These calculated values have been blurred a little, so none is exact

With approximate HSE06, we obtain for Sr on Hf's site next to Ti on Hf's site in monoclinic HfO2 (space group P21/c) a binding energy (Fermi energy at the conduction band edge, > 0 is attractive) of -0.35 eV.